Machine-learning estimates for materials that may not exist

[ML-r2SCAN+rVV10] film of BaSi₂O₅(100) on Cu(100), coincidence cell 2 (remark: this method failed a lab check): W_sep = 0.53 J/m2
[ML-r2SCAN+rVV10] film of BeSiN₂(100) on InGaSb₂(100) [zincblende (110)] (remark: this method failed a lab check): W_sep = 1.08 J/m2
[ML-r2SCAN+rVV10] film of Ir(110) on ScS(100) (remark: this method failed a lab check): W_sep = 3.42 J/m2
[ML-r2SCAN+rVV10] film of YF₃(101) on Ca₃V₂O₈(112̄) (remark: this method failed a lab check): W_sep = 1.23 J/m2